This document contains no calculations or measurements, only machine-learned estimates of what each named method would give. Some random noise has been added.

The predicted total association energy (energy released when the vacancy and all dopants come together, all species neutral) for the vacancy-dopant cluster AsBeV in Ge, using ML-estimated HSE06, is 2.16 eV.
Based on ML-estimated HSE06, the pair stabilization energy (energy saved by combining two neutral defects into a neutral complex) for the Ru_Si substitutional defect next to an extra Sc atom between lattice sites in SiGe is estimated at 1.87 eV.
Note that the ML-estimated HSE06 sequential binding energy (energy with which the preformed neutral cluster holds one further neutral interstitial) for an extra Pt atom between lattice sites added to a vacant site bordered by four Se in substitutional positions in germanium is 1.48 eV.
The ML-estimated HSE06 interstitial binding energy (relative to the existing neutral cluster and a distant neutral interstitial, positive if bound) for one Ta atom in an interstitial position added to a single Sb3V defect in germanium is 2.2 eV.
Density functional theory with ML-estimated HSE06 puts the pair stabilization energy (energy saved by combining two neutral defects into a neutral complex) for SiGe containing one C atom in an interstitial position and the Sn-on-Si substitution as nearest neighbours at 0.19 eV.
In the case of a vacancy whose nearest neighbours include three S and one Se in Si (Fd-3m), the total neutral-cluster binding energy from ML-estimated HSE06 is about 10.91 eV.
The pairing energy (isolated neutral defects minus neutral pair, positive if bound) that ML-estimated HSE06 assigns to the Ga-on-Si substitution next to the Sr_Ge substitutional defect in SiGe, ordered as zinc blende (the real alloy is random) is about 0.8 eV.
Estimated pairwise binding energy for the first-neighbour pair formed by Zr at a site normally held by Ge and a single Co interstitial in Ge (remark: all defects neutral) (ML-estimated HSE06): 1.9 eV.
This section concerns a vacancy decorated with one Sb and three Be on adjacent substitutional sites in Ge (Fd-3m) (remark: all defects neutral), whose total vacancy-dopant binding energy in ML-estimated HSE06 is 4.23 eV.
Within ML-estimated HSE06, the defect-pair binding energy for one Br atom in place of a host Si atom and the Li-on-Ge substitution side by side in SiGe, ordered as zinc blende (the real alloy is random) (remark: all defects neutral) comes to 3.3 eV.
